Rough figures, taken from calculations and perturbed at random

crystal & symmetry & case & method & remark & result \\
\hline
GaN & P63mc & Zr(Ga) diffusing via V(Ga) in charge state -2, wurtzite & approximate HSE06 & - & migration barrier (in all three dimensions) 2.37 eV \\
ZnTe & F-43m & interstitial Fe atom carrying total charge +1, zinc-blende, unpaired electrons: 3 & approximate r2SCAN & The search reached its limit of time before it had tried every likely hop, so a lower path is likelier than usual & migration barrier (in all three dimensions) 0.25 eV \\
bixbyite In2O3 & - & +1 state of interstitial Li atoms & approximate r2SCAN & - & diffusion barrier (in all three dimensions) 0.23 eV \\
polar orthorhombic HfO2 & - & Ta substituting Hf and migrating via a Hf vacancy in charge state -3 & approximate HSE06 & - & energy barrier for diffusion (excluding formation) (along [0 0 1]) 2.78 eV \\